Properties predicted by machine learning for materials that may not exist

At the ML-r2SCAN level, SrFe2(SeO3)4 [#2] shows an electronic permittivity of 3.96.

According to ML-r2SCAN, La10O12(SeO4)3 [#5] has an electronic permittivity of 3.80.

At the ML-HSE06 level, Ca(H2AsO2)2 [#15] shows an electronic permittivity of 2.73.

At the ML-r2SCAN level, rhombohedral PbZrO3 [#161] shows an electronic permittivity by r2SCAN of 5.60.

According to ML-HSE06, on the structure from r2SCAN, Mg3Al3N5 [#2] has an electronic permittivity in HSE06 of 4.22.

At the ML-r2SCAN+U and HSE06 level, Hf2Mg2V16I12O29 [#88] shows an electronic permittivity of 4.92.

At the ML-HSE06 level, Ba4HfO6 [R-3c] shows an electronic permittivity of 3.83.

According to ML-r2SCAN+U and HSE06, CaFeP4O12 [#2] has an electronic permittivity of 2.55.